Machine-learning estimates, not calculations

tetragonal ZrAl₃ (001) grown on cubic BaSnO₃ (110) by estimated r²SCAN+rVV10 (remark: this method failed a lab check: work of separation) => work of separation per unit area 2.51 J/m²
tetragonal TiAl₃ (101) grown on monoclinic Pt₃Si (111̄) by estimated r²SCAN+rVV10 => work of separation per unit area 4.05 J/m²
hexagonal close-packed Lu (101̄1) grown on half-Heusler YNiSb (100) by estimated r²SCAN+rVV10 (remark: this method failed a lab check: work of separation) => work of separation per unit area 2.5 J/m²
I4/mcm CsN3(101) on F-43m Li2AgSb(100) by estimated r²SCAN+rVV10 => work of separation per unit area 0.62 J/m²